ML estimates for materials that may not exist (not first-principles results).

formula; space group; case; functional; remark; result
ScAsO₄; I4₁/amd, no. 141; Mg_Sc; an ML model of the study of a defect (r2SCAN+rVV10, against HSE06's band edges); further charges may be stable; defect formation energy for a midgap Fermi level, minimized over the allowed atomic chemical potentials 0.44 eV
Fe₄GeO₈; C2/m, no. 12; Vac_O, under the most favorable growth conditions for the defect; ML-r2SCAN with HSE06 band edges; further charges may be stable; formation energy with the Fermi level at midgap 1.13 eV
a-GaTeSe (atomic ratio Ga:Te:Se = 28:18:54); -; -; ML-r2SCAN+D3; a learned potential made the glass; energy of formation per atom -0.35 eV per atom
ZrNi₉Pt₂; R3̄m, no. 166; Pt_Zr + Zr_Pt antisite pair, charge: 0; ML-r2SCAN meta-GGA; -; energy required to interchange two atoms on nearby lattice sites 1.43 eV